Task: estimate the ML-HSE06 result for PtSn6Ti2 (P-31m, trigonal).
Answer: predicted band gap 0.00 eV

Q: What does ML-HSE06 with spin-orbit coupling give for HfPV (Pnma, orthorhombic)?
A: The predicted band gap is 0.00 eV.

Q: What does ML-HSE06 give for Cs2Ba2(CO3)3 (I213)?
A: The predicted band gap is 6.25 eV.

Q: What does ML-HSE06 give for CrCuSnTe3 (P21/m, monoclinic)?
A: The predicted band gap is 0.00 eV.

Q: What does ML-HSE06 give for CuPdSe4Si (R-3, rhombohedral)?
A: The predicted band gap is 0.04 eV.

Q: What does ML-HSE06 give for NbO24Rb7Se6 (R-3, rhombohedral)?
A: The predicted band gap is 4.89 eV.

Q: What does ML-HSE06 give for AgAu2Hf (Pmmn, orthorhombic)?
A: The predicted band gap is 0.00 eV.

Task: estimate the ML-HSE06 result for C7H19Cl2PbN3 (P-1, triclinic).
Answer: predicted band gap 4.50 eV